Neural-network predictions for materials that may not exist (not simulated directly).

Within ML-r²SCAN with HSE06's shift, a-Al0.37P0.29Na0.24Sc0.1Ox (remark: a learned potential made the glass; this method failed a lab check) is found to have a predicted optical band gap (Tauc) of 6.4 eV.
Within ML-r²SCAN with HSE06's shift, a-Zr0.33Te0.28Pb0.22Bi0.17Ox (remark: a learned potential made the glass; this method failed a lab check) is found to have a predicted optical band gap (Tauc) of 3.6 eV.
Within ML-r²SCAN with HSE06's shift, amorphous Ni51Al49 oxide (remark: a learned potential made the glass; this method failed a lab check) is found to have a predicted optical band gap (Tauc) of 4.3 eV.
amorphous Si58La35Al7 oxynitride with 31% N was studied in ML-r²SCAN with HSE06's shift (remark: a learned potential made the glass; this method failed a lab check), where its predicted optical band gap (Tauc) equals 4.7 eV.
amorphous Zn34S24Te42 was studied in ML-r²SCAN with HSE06's shift (remark: a learned potential made the glass; this method failed a lab check), where its predicted optical band gap (Tauc) equals 1.1 eV.
a-B0.63Si0.37Ox was studied in ML-r²SCAN with HSE06's shift (remark: a learned potential made the glass; this method failed a lab check), where its predicted optical band gap (Tauc) equals 8.2 eV.
Within ML-r²SCAN with HSE06's shift, amorphous Hf44Zr39Y17 oxide (remark: a learned potential made the glass; this method failed a lab check) is found to have a predicted optical band gap (Tauc) of 5.3 eV.
Within ML-r²SCAN with HSE06's shift, a-Se0.49Zn0.27Sn0.14Ga0.1 (remark: a learned potential made the glass; this method failed a lab check) is found to have a predicted optical band gap (Tauc) of 1.3 eV.
a-Si0.44P0.35Al0.21Ox was studied in ML-r²SCAN with HSE06's shift (remark: a learned potential made the glass; this method failed a lab check), where its predicted optical band gap (Tauc) equals 7.5 eV.
amorphous Bi54Na24Zn17Ti5 oxide was studied in ML-r²SCAN with HSE06's shift (remark: a learned potential made the glass; this method failed a lab check), where its predicted optical band gap (Tauc) equals 3.1 eV.
a-S0.45Ga0.22Ge0.18Se0.15 was studied in ML-r²SCAN with HSE06's shift (remark: a learned potential made the glass; this method failed a lab check), where its predicted optical band gap (Tauc) equals 2.0 eV.
amorphous Te71Ba29 oxide was studied in ML-r²SCAN with HSE06's shift (remark: a learned potential made the glass; this method failed a lab check), where its predicted optical band gap (Tauc) equals 3.8 eV.
amorphous Hf35Ge35Te30 was studied in ML-r²SCAN with HSE06's shift (remark: a learned potential made the glass; this method failed a lab check), where its predicted optical band gap (Tauc) equals 1.6 eV.
amorphous Sb34Ge49Te17 was studied in ML-r²SCAN with HSE06's shift (remark: a learned potential made the glass; this method failed a lab check), where its predicted optical band gap (Tauc) equals 0.3 eV.
a-HfSiTiOx (Hf:Si:Ti = 48:35:17) was studied in ML-r²SCAN with HSE06's shift (remark: a learned potential made the glass; this method failed a lab check), where its predicted optical band gap (Tauc) equals 4.4 eV.
Within ML-r²SCAN with HSE06's shift, amorphous In10Si13As3Te74 (remark: a learned potential made the glass; this method failed a lab check) is found to have a predicted optical band gap (Tauc) of 0.8 eV.
a-Ge0.45P0.31Te0.24 was studied in ML-r²SCAN with HSE06's shift (remark: a learned potential made the glass; this method failed a lab check), where its predicted optical band gap (Tauc) equals 0.3 eV.
amorphous Hf35Zr29Ti21Si15 oxide was studied in ML-r²SCAN with HSE06's shift (remark: a learned potential made the glass; this method failed a lab check), where its predicted optical band gap (Tauc) equals 4.4 eV.
Within ML-r²SCAN with HSE06's shift, a-Si0.78Ba0.22Ox (remark: a learned potential made the glass; this method failed a lab check) is found to have a predicted optical band gap (Tauc) of 6.4 eV.
a-Hf0.61B0.39Ox was studied in ML-r²SCAN with HSE06's shift (remark: a learned potential made the glass; this method failed a lab check), where its predicted optical band gap (Tauc) equals 5.8 eV.
Within ML-r²SCAN with HSE06's shift, amorphous Nb58Hf27Al8P7 oxide (remark: a learned potential made the glass; this method failed a lab check) is found to have a predicted optical band gap (Tauc) of 4.3 eV.
Within ML-r²SCAN with HSE06's shift, amorphous Al82Si12Nb6 oxynitride with 30% N (remark: a learned potential made the glass; this method failed a lab check) is found to have a predicted optical band gap (Tauc) of 4.0 eV.
Within ML-r²SCAN with HSE06's shift, a-Si0.41Se0.35Ga0.24 (remark: a learned potential made the glass; this method failed a lab check) is found to have a predicted optical band gap (Tauc) of 1.3 eV.
a-Si0.61Al0.28B0.11Ox was studied in ML-r²SCAN with HSE06's shift (remark: a learned potential made the glass; this method failed a lab check), where its predicted optical band gap (Tauc) equals 6.9 eV.
amorphous boron oxide was studied in ML-r²SCAN with HSE06's shift (remark: a learned potential made the glass; this method failed a lab check), where its predicted optical band gap (Tauc) equals 8.1 eV.
Within ML-r²SCAN with HSE06's shift, a-Si0.58Sr0.27B0.1Al0.05Ox (remark: a learned potential made the glass; this method failed a lab check) is found to have a predicted optical band gap (Tauc) of 6.5 eV.
amorphous Si18O59Te23 was studied in ML-r²SCAN with HSE06's shift (remark: a learned potential made the glass; this method failed a lab check), where its predicted optical band gap (Tauc) equals 3.0 eV.
Within ML-r²SCAN with HSE06's shift, a-S0.46Sb0.38Ge0.09Se0.07 (remark: a learned potential made the glass; this method failed a lab check) is found to have a predicted optical band gap (Tauc) of 1.3 eV.
Within ML-r²SCAN with HSE06's shift, a-HfTiSiOx (Hf:Ti:Si = 68:18:14) (remark: a learned potential made the glass; this method failed a lab check) is found to have a predicted optical band gap (Tauc) of 4.4 eV.
Within ML-r²SCAN with HSE06's shift, a-Ga0.62Si0.38Ox (remark: a learned potential made the glass; this method failed a lab check) is found to have a predicted optical band gap (Tauc) of 4.2 eV.
a-Te0.46Ge0.31As0.23 was studied in ML-r²SCAN with HSE06's shift (remark: a learned potential made the glass; this method failed a lab check), where its predicted optical band gap (Tauc) equals 0.5 eV.
a-TiHfOx (Ti:Hf = 75:25) was studied in ML-r²SCAN with HSE06's shift (remark: a learned potential made the glass; this method failed a lab check), where its predicted optical band gap (Tauc) equals 4.1 eV.